{"formula": "paraelectric hexagonal YGaO3", "xc": "ML-HSE06 hybrid DFT", "estimated bandgap [eV]": 4.4}
{"formula": "BaSrMnTeO6", "sg": "Fm-3m", "xc": "ML-HSE06 hybrid DFT", "estimated bandgap [eV]": 2.3}
{"formula": "IrV7O16", "sg": "Pnna, no. 52", "xc": "ML-HSE06 hybrid DFT", "estimated bandgap [eV]": 0.9}
{"formula": "TeO3", "sg": "R3c, no. 161", "xc": "ML-GW (G₀W₀@r²SCAN)", "estimated bandgap [eV]": 3.2}